## CaTi₂O₅ (space group Pbam, #55)
ML-HSE06 results
electronic permittivity: 4.50

## GaSn2Sb (space group I-42d), (112) surface
ML-r2SCAN+rVV10 results
surface energy: 0.69 J/m²

## Ta₀.₆₂Hf₀.₁₈Zr₀.₁₆Si₀.₀₄Ox glass
ML-r2SCAN+rVV10 results
remark: a learned potential made the glass
density: 7.42 g/cm³

## CaZrSeO₅ (space group P1̄, #2)
ML-r²SCAN results
static dielectric constant: 14.9

## molybdenum diselenide (0001)/magnesium indium sulfide (100)
ML-r2SCAN+rVV10 results
remark: this method failed a lab check
work of separation: 0.22 J/m²

## AlGaP (31.25% Al)/AlAsP (50% P) (substrate: Si₀.₂₅Ge₀.₇₅(001))
ML-HSE06 + SOC results
remark: this method failed a lab check
electron barrier from the first layer into the second: -0.08 eV

## Ag(NO₃)₂ (space group C2/c, #15)
ML-r²SCAN results
predicted band gap: 0.36 eV

## lanthanum yttrium oxide glass (Y/(La+Y) = 0.05)
an ML model of a learned potential results
density: 5.70 g/cm³

## niobium diselenide (0001)/bismuth oxyselenide (103)
ML-r2SCAN+rVV10 with HSE06 band edges results
remark: this method failed a lab check
electron barrier: 0.49 eV

## Cu2MgGa3Al4 (space group P-4m2), (112) surface
ML-r²SCAN results
work function: 4.16 eV

## Si₃Ge covered by a-Ge₀.₇Hf₀.₃O₁.₇₁N₀.₁₉
ML-r2SCAN with hybrid band edges results
remark: a learned potential made the glass; this method failed a lab check
electron barrier: 0.94 eV

## (112̄0) Mn₂GaWOs₄ surface (space group R3̄m, #166)
ML-r²SCAN results
work function: 4.91 eV

## LuSn/a-HfSiO₄ stack
ML-r²SCAN results
remark: a learned potential made the glass; this method failed a lab check
effective work function: 3.74 eV

## KScCl₂F₂ (space group P4/mmm, #123)
ML-HSE06 results
electronic permittivity: 2.46

## strontium stannate/strontium zirconate (substrate: BiInO₃(001))
an ML model of a dielectric-dependent hybrid + SOC results
remark: this method failed a lab check
electron barrier from the first layer into the second: 1.90 eV

## In0.375Ga0.625As0.0625Sb0.9375/In0.4375Al0.5625As0.6875Sb0.3125 on InP(001)
ML-HSE06 + SOC results
remark: this method failed a lab check
electron barrier from the first layer into the second: 0.05 eV

## Ba–Te–Se glass (42 at.% Ba, 21 at.% Te and 37 at.% Se)
ML-r²SCAN results
remark: a learned potential made the glass
static dielectric constant: 17.0

## (0001) YOI surface (space group R3̄m, #166)
ML-r²SCAN results
surface energy: 0.03 J/m²

## amorphous Al96Sc4 oxide
ML-r2SCAN+rVV10 results
remark: a learned potential made the glass
density: 3.19 g/cm³

## Cs₂HgPb (space group Cmcm, #63)
ML-r²SCAN results
predicted band gap: 0.44 eV

## amorphous Y0.8Hf0.2O1.6 on Ge
ML-r2SCAN with hybrid band edges results
remark: a learned potential made the glass; this method failed a lab check
electron barrier: 2.58 eV

## Ac₃YBe₄Se₄O₆ (space group P1, #1)
ML-r²SCAN results
bulk modulus: 91 GPa

## BaPd(010)/ScNi₂(111)
ML-r2SCAN+rVV10 results
remark: this method failed a lab check
work of separation: 1.80 J/m²

## CaHf0.25Ti0.75O3/NaTa0.25Sb0.75O3 on SrTiO3(001)
an ML model of a dielectric-dependent hybrid + SOC results
remark: this method failed a lab check
electron barrier from the first layer into the second: -0.45 eV